{"compound": "glassy Ge15As50Sb21Te14", "method": "ML-r2SCAN with HSE06's shift", "remark": "a learned potential made the glass; this method failed a lab check", "estimated Tauc gap [eV]": 0.4}
{"compound": "glassy Si0.57Zr0.43O0.858N0.761", "method": "ML-r2SCAN with HSE06's shift", "remark": "a learned potential made the glass; this method failed a lab check", "estimated Tauc gap [eV]": 3.6}